Rough figures, taken from calculations and perturbed at random

α-quartz SiO2 [P3221], C on Si's site next to interstitial O by approximate hybrid DFT (HSE06) => transition level above valence band (+1/0) 2.08 eV
wurtzite aluminum nitride, silicon replacing aluminum neighboring zinc replacing aluminum by approximate hybrid DFT (HSE06) (remark: at or just beyond a band edge in HSE06) => transition level above valence band (0/-2) 6.21 eV
monoclinic hafnia [P2_1/c], lanthanum replacing hafnium neighboring tantalum replacing hafnium by approximate hybrid DFT (HSE06) => transition level above valence band (0/-1) 4.46 eV
monoclinic HfZrO4 (HZO) [Pc], lanthanum replacing zirconium neighboring the oxygen vacancy, alloy in an ordered configuration by approximate hybrid DFT (HSE06) => transition level above valence band (+1/0) 3.94 eV
cubic scandia [Ia-3], oxygen vacancy neighboring hydrogen at an interstitial site by approximate hybrid DFT (HSE06) (remark: the atom fills the vacancy) => transition level above valence band (+3/+1) 1.77 eV
zinc blende GeSi, phosphorus replacing silicon neighboring the germanium vacancy, alloy in an ordered configuration by approximate hybrid DFT (HSE06) (remark: P_Si–v_Ge(0) can rearrange into a lower defect; P_Si–v_Ge(-1) can rearrange into a lower defect) => transition level above valence band (0/-1) 0.31 eV
wurtzite GaN [P63mc], Be on Ga's site next to Ca on Ga's site by approximate hybrid DFT (HSE06) => transition level above valence band (-1/-2) 1.64 eV
α-Al2O3 [R-3c], Mg on Al's site next to Zn on Al's site by approximate hybrid DFT (HSE06) => transition level above valence band (0/-1) 0.89 eV
4H-silicon carbide [P6_3mc], nitrogen replacing carbon neighboring sulfur replacing carbon by approximate hybrid DFT (HSE06) => transition level above valence band (+1/0) 3.42 eV
diamond-cubic germanium, carbon substitutional neighboring a sulfur substitutional by approximate hybrid DFT (HSE06) => transition level above valence band (+1/0) 0.71 eV